| crystal | theory | density [g/cm³] |
|---|---|---|
| amorphous Al67Ti22Sr11 oxide | an ML model of a learned potential | 3.4 |
| glassy S0.56Sb0.17Te0.14As0.13 | an ML model of a learned potential | 3.9 |
| glassy Se0.45S0.26Sb0.22Ge0.07 | an ML model of a learned potential | 4.3 |
| glassy Ga0.51Te0.49 | an ML model of a learned potential | 5.0 |
| amorphous Si57La43 oxynitride with 40% N | an ML model of a learned potential | 4.6 |
| glassy silicon tantalum oxynitride (Ta/(Si+Ta) = 0.08, N/(N+O) = 0.13) | an ML model of a learned potential | 2.8 |
| glassy silicon aluminum tantalum oxynitride (Al/(Si+Al+Ta) = 0.29, Ta/(Si+Al+Ta) = 0.02, N/(N+O) = 0.37) | an ML model of a learned potential | 2.9 |
| glassy silicon lanthanum oxynitride (La/(Si+La) = 0.3, N/(N+O) = 0.27) | an ML model of a learned potential | 3.9 |